Estimates from a network trained on simulations for materials that may not exist (not calculations)

When Ba2Au5Bi3 in P-1 is calculated with ML-r2SCAN+rVV10, the ωp is 2.66 eV.

We ran ML-r2SCAN+rVV10 on CuIrTe2 in R-3m, rhombohedral and found that its ωp is 2.34 eV.